Estimated by a model fitted to DFT

At the estimated HSE06 level, the H_i-K_i pair in wurtzite AlN shows a binding energy (positive if they attract) (between neutral defects) of 4.15 eV. At the ML-HSE06 level, a single Au atom replacing Si in the first coordination shell of the Ni interstitial in silicon shows a E_B (neutral) of 0.64 eV. At the estimated HSE06 level, a nearest-neighbor pair of substitutional Mn on the Al sublattice and Li substituting for Al in θ-Al2O3 shows a stabilization energy of the pair in Li_Al(-2) + Mn_Al(+1) → Li_Al–Mn_Al(-1) of 1.35 eV. At the ML-estimated HSE06 level, W at a Hf site beside Li on the Hf site in monoclinic HfO2 shows a binding energy (positive if they attract) (Fermi level at the host's own trapped hole's level) of -0.25 eV. According to surrogate HSE06, K occupying one Si site next to the C_O substitutional defect in orthorhombic Si2N2O has a reaction energy gain for C_O(0) + K_Si(+1) → C_O–K_Si(+1) of 3.22 eV. According to surrogate HSE06, Sn at a site normally held by Zn adjacent to O occupying one Zn site in wurtzite ZnO (P63mc) has an energy lowering upon pairing, O_Zn(-1) + Sn_Zn(+2) → O_Zn–Sn_Zn(+1) of 1.72 eV. At the ML-predicted HSE06 level, nitrogen at a germanium site next to substitutional phosphorus on the germanium sublattice in germanium shows a binding energy in the neutral charge state of 1.47 eV.